ML-r2SCAN+rVV10 with HSE06 band edges predicts that Sb on S's site in CdS (space group P63mc) (in the growth that favours it most) (remark: further charges may be stable) has a charge-state +1 formation energy (E_F at the VB maximum) of 0.83 eV.
ML-r2SCAN with HSE06 band edges predicts that Nb vacancy in RbNbO3 (space group C2/m) (in the growth that favours it most) (remark: further charges may be stable) has a charge-state +1 formation energy (E_F at the VB maximum) of 3.47 eV.
ML-r2SCAN+rVV10 with HSE06 band edges gives an O vacancy defect (VO) in CoMoO6Pt (space group P2_12_12) (in the growth environment that most promotes this defect) (remark: further charges may be stable) a charge-state +1 formation energy (E_F at the VB maximum) of 0.76 eV.
ML-r2SCAN with HSE06 band edges predicts that Ir on Ta's site in Sr2TaN3 (space group C2/c) (in the growth that favours it most) (remark: further charges may be stable) has a charge-state +1 formation energy (E_F at the VB maximum) of 0.77 eV.
ML-r2SCAN with HSE06 band edges predicts that a H interstitial (H_i) in MoN5Y3 (space group P-1) (in the growth environment that most promotes this defect) (remark: further charges may be stable) has a charge-state +1 formation energy (E_F at the VB maximum) of -0.95 eV.
ML-r2SCAN+rVV10 with HSE06 band edges gives As-site O (OAs) in As2Ca2Sn (space group P2_1/c) (in the growth environment that most promotes this defect) (remark: further charges may be stable) a charge-state +1 formation energy (E_F at the VB maximum) of 1.51 eV.
ML-r2SCAN+rVV10 with HSE06 band edges gives Na on Hg's site in NaBaHgBi (space group F-43m) (in the growth that favours it most) (remark: further charges may be stable) a charge-state +1 formation energy (E_F at the VB maximum) of 0.52 eV.
ML-r2SCAN with HSE06 band edges predicts that a Si vacancy defect (VSi) in ordered MgGe0.5Si0.5P2 (space group I-4) (in the growth environment that most promotes this defect) (remark: further charges may be stable) has a charge-state +1 formation energy (E_F at the VB maximum) of 1.59 eV.
ML-r2SCAN+rVV10 with HSE06 band edges gives a H interstitial (H_i) in ordered Hg0.5Zn0.5Te0.5S0.5 (space group R3m) (in the growth environment that most promotes this defect) (remark: further charges may be stable) a charge-state +1 formation energy (E_F at the VB maximum) of 1.06 eV.
ML-r2SCAN with HSE06 band edges predicts that Mg-site Nd (NdMg) in As4Cu2Mg2Sr3 (space group P-3m1) (in the growth environment that most promotes this defect) (remark: further charges may be stable) has a charge-state +1 formation energy (E_F at the VB maximum) of 1.21 eV.
ML-r2SCAN+rVV10 with HSE06 band edges gives an In vacancy defect (VIn) in indium monotelluride (InTe) (space group C2/m) (in the growth environment that most promotes this defect) (remark: further charges may be stable) a charge-state +1 formation energy (E_F at the VB maximum) of 1.56 eV.
ML-r2SCAN with HSE06 band edges predicts that O-site Cl (ClO) in dysprosium oxide (Dy2O3) (space group C2/m) (in the growth environment that most promotes this defect) (remark: further charges may be stable) has a charge-state +1 formation energy (E_F at the VB maximum) of -2.63 eV.